Crystal & Space group & System & Theory & Remark & Result \\
\hline
non-crystalline W$_{0.72}$La$_{0.14}$Ta$_{0.14}$O$_{2.72}$ & - & - & ML-r²SCAN+rVV10 & a learned potential made the glass & E-modulus 40.9 GPa \\
2L-CuInP$_{2}$Se$_{6}$ & - & - & ML-r²SCAN+rVV10 & this method failed a lab check & separation energy per unit area 0.277 J m⁻² \\
LiIn3AlP3TeS & Imm2 & temperature: 300 & ML-r²SCAN+rVV10 & - & lattice contribution to the thermal conductivity at 300 K (directional average, single isotope per element, r2SCAN + BTE) 11.1 W/m·K \\
sodium cobalt diphosphate & C2/c & - & ML-HSE06, on the structure from r²SCAN+U & - & electronic part of the relative permittivity (ε$_{el}$) 2.48 \\
ytterbium in contact with diamond (110) & - & - & ML-r2SCAN & - & interfacial energy 3.35 J m⁻² \\
amorphous Ge38Te40Se22 & - & - & an ML model of a learned potential & - & ρ$_{mass}$ 4.95 g/cm³ \\
Sr$_{2}$HfTe$_{4}$ & P2$_{1}$/m & - & ML-HSE06 & - & estimated electronic band gap 1.99 eV \\
Y$_{3}$Mg$_{12}$MoN$_{4}$ & Pn-3 & - & ML-r2SCAN & - & shear modulus 48.1 GPa \\